Estimated by a model fitted to DFT

| Compound | Method | Remark | Result |
|---|---|---|---|
| BaNbO3 (100) covered by ZrRh3 (100) | ML-estimated r²SCAN+rVV10 | - | separation work 3.19 J m⁻² |
| Pnma SrNbO3(100) on Cmcm ZrSi2(021) | ML-estimated r²SCAN+rVV10 | - | separation work 2.09 J m⁻² |
| Ba4Sb2O (001) covered by BaNb4O6 (001) | ML-estimated r²SCAN+rVV10 | this method failed a lab check: work of separation | separation work 0.92 J m⁻² |
| P6222 TaGe2(10-10) on Pm-3n Nb3Pt(100) | ML-estimated r²SCAN+rVV10 | - | separation work 4.44 J m⁻² |
| Fm-3m HfN(100) on P42/nmc ZrO2(001) | ML-estimated r²SCAN+rVV10 | this method failed a lab check: work of separation | separation work 2.04 J m⁻² |
| ε-TaN-type TaN (10−11) covered by CoAl (110) | ML-estimated r²SCAN+rVV10 | this method has passed no lab check, and failed one on pairs that react | ideal work of separation (W_sep) 3.18 J m⁻² |
| tetragonal HfO2 (001) covered by VNi3 (001) | ML-estimated r²SCAN+rVV10 | this method failed a lab check: work of separation | separation work 2.91 J m⁻² |
| Pm-3m TmAu(100) on P63/mmc Pt2B(0001) | ML-estimated r²SCAN+rVV10 | - | separation work 4.19 J m⁻² |
| OsAl2 (110) covered by WB2 (0001) | ML-estimated r²SCAN+rVV10 | this method failed a lab check: work of separation | separation work 4.96 J m⁻² |
| Pm-3m ScAl3(110) on R3c BiFeO3(11-20) | ML-estimated r²SCAN+rVV10 | this method failed a lab check: work of separation | separation work 3.25 J m⁻² |
| Au2O3 (010) covered by Ru2Si (001) | ML-estimated r²SCAN+rVV10 | this method failed a lab check: work of separation | separation work 3.65 J m⁻² |
| Na (110) covered by Co2Si (100) | ML-estimated r²SCAN+rVV10 | - | separation work 1.64 J m⁻² |
| Ar (111) covered by hexagonal MoS2 (0001) | ML-estimated r²SCAN+rVV10 | - | separation work 0.15 J m⁻² |
| LaPt2 (110) covered by MgAu (100) | ML-estimated r²SCAN+rVV10 | - | separation work 2.64 J m⁻² |
| TiO (201) covered by NbO (100) | ML-estimated r²SCAN+rVV10 | - | separation work 3.04 J m⁻² |
| ThOS (001) covered by Ge (100) | ML-estimated r²SCAN+rVV10 | - | separation work 0.95 J m⁻² |
| YSi (010) covered by Co (0001) | ML-estimated r²SCAN+rVV10 | this method has passed no lab check, and failed one on pairs that react | ideal work of separation (W_sep) 2.71 J m⁻² |
| AlF3 (0001) covered by ZnPdF6 (0001) | ML-estimated r²SCAN+rVV10 | - | separation work 0.48 J m⁻² |
| LaCd (100) covered by CuTe (001) | ML-estimated r²SCAN+rVV10 | - | separation work 1.82 J m⁻² |
| Fm-3m VH2(111) on P-3c1 Mg4Nb2O9(0001) | ML-estimated r²SCAN+rVV10 | this method failed a lab check: work of separation | separation work 1.65 J m⁻² |
| VN (100) covered by Ni3Se2 (01-12) | ML-estimated r²SCAN+rVV10 | - | separation work 0.64 J m⁻² |
| TiTe2 (0001) covered by Nb3S4 (10-10) | ML-estimated r²SCAN+rVV10 | - | separation work 1.11 J m⁻² |
| Pt (111) covered by MoP (10-10) | ML-estimated r²SCAN+rVV10 | - | separation work 3.97 J m⁻² |
| Ca4Sb2O (001) covered by tetragonal MoO2 (001) | ML-estimated r²SCAN+rVV10 | this method failed a lab check: work of separation | separation work 1.65 J m⁻² |